ML-r2SCAN+U and PBEsol+U gives Mn2GeO5 (space group C2/m) an electronic permittivity of 5.26.
ML-r2SCAN gives ordered Cd0.25Mg0.75InSiN3 (space group P1) an electronic permittivity by r2SCAN of 5.12.
ML-r2SCAN gives Ba3Sc2O5S (space group P4/mmm) an electronic permittivity by r2SCAN of 4.41.
ML-r2SCAN gives Rb2GdScO4 (space group P2/m) an electronic permittivity by r2SCAN of 3.74.
ML-r2SCAN gives Be3Si4Ag6Se14 (space group C2/c) an electronic permittivity by r2SCAN of 6.72.
ML-r2SCAN+U+rVV10 and HSE06 predicts that FeH2As3O10·2H2O (space group P2/c) has an electronic permittivity of 2.89.
ML-HSE06 gives Sr2CaBiN (space group P4/mmm) an electronic permittivity of 9.2.
ML-r2SCAN and HSE06 gives Nd3ScO6 (space group Cmc2_1) an electronic permittivity of 3.87.
ML-HSE06, on the structure from r2SCAN predicts that CaMnN2 (space group R-3m) has an electronic permittivity of 10.9.
ML-HSE06 predicts that BaFe4Sb2O12 (space group I4/m) has an electronic permittivity of 4.37.
ML-r2SCAN predicts that ZnMoO4 (space group Cmcm) has an electronic permittivity by r2SCAN of 3.81.
ML-HSE06, on the structure from r2SCAN+U predicts that CaNi3O4 (space group Ama2) has an electronic permittivity of 5.17.
ML-r2SCAN gives BrSe3O (space group P1) an electronic permittivity by r2SCAN of 5.58.
ML-r2SCAN predicts that K4Sb3AsSe12 (space group R-3) has an electronic permittivity by r2SCAN of 7.84.
ML-r2SCAN gives GaNb3O6 (space group P6_322) an electronic permittivity of 9.7.
ML-r2SCAN gives SrAg2GeSeS3 (space group P1) an electronic permittivity of 6.42.
ML-r2SCAN predicts that Na2Ni3S4 (space group Fddd) has an electronic permittivity of 7.55.
ML-HSE06 gives Pb2CrTaO6 (space group Fm-3m) an electronic permittivity of 6.08.
ML-PBEsol+U predicts that ScNb2O6 (space group P42/mnm) has an electronic permittivity of 6.91.
ML-r2SCAN+U and HSE06 predicts that Ca3NiNb2O9 (space group P-3m1) has an electronic permittivity of 4.38.
ML-r2SCAN and HSE06 gives Ge2Fe2USe5 (space group C2/m) an electronic permittivity of 12.3.
ML-HSE06 gives Sr2CeMg2Cr4FeS13 (space group C2) an electronic permittivity of 6.51.
ML-HSE06 gives Mg2Se3O8 (space group C2/c) an electronic permittivity of 3.01.
ML-r2SCAN predicts that CuMoO4 (space group P2_1) has an electronic permittivity by r2SCAN of 5.84.
ML-r2SCAN predicts that Ca2B2O5 (space group R-3m) has an electronic permittivity of 2.77.
ML-r2SCAN predicts that Cu3VTe3S (space group P-1) has an electronic permittivity of 11.2.
ML-r2SCAN predicts that BaAgSF (space group P4/nmm) has an electronic permittivity of 4.71.
ML-r2SCAN predicts that Li2CaBr4 (space group Cmmm) has an electronic permittivity by r2SCAN of 3.09.
ML-r2SCAN predicts that Rb4ScPaCu2BiTe8 (space group P2/m) has an electronic permittivity by r2SCAN of 7.44.
ML-r2SCAN gives ZnIn2P4Se3S7 (space group P-1) an electronic permittivity by r2SCAN of 6.46.
ML-r2SCAN predicts that Si3GeSe6I4 (space group Cm) has an electronic permittivity by r2SCAN of 4.26.
ML-r2SCAN predicts that NaInSb4 (space group F222) has an electronic permittivity by r2SCAN of 14.8.